formula	theory	remark	electron barrier height [eV]
cubic Cu(110) contact on orthorhombic Gd3GaO6(110)	ML-r2SCAN+rVV10 with HSE06 band edges	this method failed a lab check; 4f levels left out	1.94
cubic LaSn3(110) contact on orthorhombic Na3AgO2(110)	ML-r2SCAN+rVV10 with HSE06 band edges	this method failed a lab check	0.49
cubic Ti2C(110) contact on tetragonal CuGaS2(110)	ML-r2SCAN+rVV10 with HSE06 band edges	this method failed a lab check	0.90
monoclinic Ni3Sn4(20-1) contact on orthorhombic Sr3As4(010)	ML-r2SCAN+rVV10 with HSE06 band edges	this method failed a lab check	0.45
P4/mmm CoPt(001) on R-3c Al6Ge5(10-11)	ML-r2SCAN+rVV10 with HSE06 band edges	this method failed a lab check	0.59
TaN(10-10) (P-62m) contact on monoclinic LaTaO4(100), fit 3	ML-r2SCAN+rVV10 with HSE06 band edges	this method failed a lab check	0.50
tetragonal Nb5Se4(110) contact on cubic BP(110), fit 2	ML-r2SCAN+rVV10 with HSE06 band edges	this method failed a lab check	1.18
hexagonal Mg(0001) contact on rhombohedral LaCuO2(01-12)	ML-r2SCAN+rVV10 with HSE06 band edges	this method failed a lab check	0.92
Pm-3m HfRu(110) on I4mm BaSrTi2O6(110) [perovskite (100)]	ML-r2SCAN+rVV10 with HSE06 band edges	this method failed a lab check	0.14
tetragonal NbP(001) contact on tetragonal WO3(001)	ML-r2SCAN+rVV10 with HSE06 band edges	this method failed a lab check	-0.91
P63/mcm Sc5Si3(10-10) on C2/m MgV2O6(001)	ML-r2SCAN+rVV10 with HSE06 band edges	this method failed a lab check	0.53
Pm-3m LuPd(111) on P-3m1 Ba3MgNb2O9(11-20)	ML-r2SCAN+rVV10 with HSE06 band edges	this method failed a lab check	0.20